| Compound | Symmetry | Functional | Remark | Result |
|---|---|---|---|---|
| antifluorite Ir2P(110) with a monoclinic Sr2B2O5(001) overlayer | - | ML-r²SCAN+rVV10 | this method failed a lab check | work of separation 1.2 J/m² |
| Cu2ZnSiSeS3 | P-1 | ML-HSE06 with spin-orbit coupling where it matters, averaged at 300 K, over all directions | - | mean hole mass in HSE06 1.0 mₑ |